Machine-learning estimates, not calculations

formula; method; remark; result
tungsten (110) on titanium disilicide (010) (C49 type); ML-predicted r²SCAN+rVV10; this method has passed no lab check, and failed one on pairs that react; work of interfacial separation per unit area 5.2 J m-2
Fm-3m Na2S(110) on P42/mnm SnO2(100); ML-predicted r²SCAN+rVV10; -; interface separation energy 1.1 J m-2
Pm-3m BaMoO3 (110)/I-42m copper cadmium germanium selenide (001); ML-predicted r²SCAN+rVV10; this method failed a lab check: work of separation; interface separation energy 0.6 J m-2
I41md TaAs(001) on P-3m1 Co2AlSi2(0001); ML-predicted r²SCAN+rVV10; -; interface separation energy 4.8 J m-2